ML-r2SCAN predicts that rhombohedral sodium aluminate (space group R$\bar{3}$m) has a hole mass of 2.31 m_e.
ML-r2SCAN+rVV10 predicts that CoAl (110) on LiTaO$_3$ (11$\bar{2}$0) (lithium niobate type) (remark: this method failed a lab check) has a work of separation of 1.56 J/m².
ML-r2SCAN predicts that trigonal Ni$_2$AlSn$_2$ (space group P$\bar{3}$m1) has a plasma frequency of 4.81 eV.
an ML model of the study of a defect (r2SCAN, against HSE06's band edges) gives Ta on Ti's site in BaTi6O13 (space group P-1) (remark: further charges may be stable) a defect's formation energy in mid-gap, under the growth that favours it of -1.45 eV.